Output of a DFT surrogate:

Pm-3m FeCo(110) on R-3m AgScO2(0001) was studied in ML-r2SCAN+rVV10 (remark: this method failed a lab check), where its interfacial work of separation equals 2.0 J m⁻².
iron(110) on a gallium antimonide (110) substrate was studied in ML-r2SCAN+rVV10 (remark: this method failed a lab check), where its interfacial work of separation equals 2.3 J m⁻².